# ML estimates for materials that may not exist

orthorhombic Cl4 Co1 Li1 O6 S3 (space group Pnma, #62) | ML-r2SCAN+rVV10 shifted to the HSE06 gap | long-wavelength birefringence: 0.146
orthorhombic Ba2 Ca1 Sb2 (space group Ibam, #72) | ML-r2SCAN+rVV10 shifted to the HSE06 gap | long-wavelength birefringence: 0.114